Surrogate-model predictions (not calculations)

[ML-r²SCAN] Sr₅In₂Au [C2/m, #12]: lowest plasmon frequency = 9.1 eV
[ML-r²SCAN] Te2Rh3Sn2 [R3m]: lowest plasmon frequency = 17.1 eV
[ML-r²SCAN] LuCo4B4 [P42/nmc]: lowest plasmon frequency = 20.8 eV
[ML-r²SCAN] CuGaAl₄ [Cmmm, #65]: lowest plasmon frequency = 15.9 eV
[ML-r²SCAN] CeY₂NiRhAu₆ [Cmm2, #35]: lowest plasmon frequency = 11.6 eV
[ML-r²SCAN] Mg₃RuIr₂Sn₃ [P6̄2m, #189]: lowest plasmon frequency = 17.1 eV
[ML-r²SCAN] Rh₃Te [Pm3̄n, #223]: lowest plasmon frequency = 19.7 eV
[ML-r²SCAN] MnRu3Si4 [Amm2]: lowest plasmon frequency = 23.2 eV
[ML-r²SCAN] SrAl4Au5 [P4/mmm]: lowest plasmon frequency = 11.9 eV
[ML-r²SCAN] SnAuZn₅ [Imma, #74]: lowest plasmon frequency = 12.2 eV
[ML-r²SCAN] Ba₄AlAs [P4/mmm, #123]: lowest plasmon frequency = 8.4 eV
[ML-r²SCAN] CoRuAu2 [P4/mmm]: lowest plasmon frequency = 17.3 eV